A fitted model's guesses (not simulated directly)

MgHgZn2Se4 [I-42m], hydrogen in an interstitial position | an ML model of the study of a defect (r2SCAN+rVV10, against HSE06's band edges) (remark: further charges may be stable) | defect formation energy E_f (EF at midgap, most favorable chemical potentials): 1.4 eV
junction between β-Al0.5Ga1.5O3 and β-Al0.5In0.5GaO3 on β-Al0.5In0.25Ga1.25O3(010) | an ML model of a dielectric-dependent hybrid+SOC (remark: this method failed a lab check) | conduction band discontinuity ΔEc (positive if higher in the second layer): -0.5 eV
Li3Zr25Si2O20 [P63/mmc], (0001) surface | ML-r2SCAN+rVV10 | work function Φ: 2.8 eV
Mo3Sc on amorphous ZrO2 | ML-DFT-r2SCAN (remark: a learned potential made the glass; this method failed a lab check) | effective work function: 3.7 eV